Estimated by a model fitted to DFT

formula  functional  remark  result
zinc blende-structured BN(110) covered by Pt(001)  ML-estimated r2SCAN+rVV10  this method failed its lab check  ideal work of separation (W_sep) 1.8 J/m²
Sr2GeSe4(010) [Ama2] grown on ZrO2(001) [P4_2/nmc]  ML-estimated r2SCAN+rVV10  -  separation work 0.6 J/m²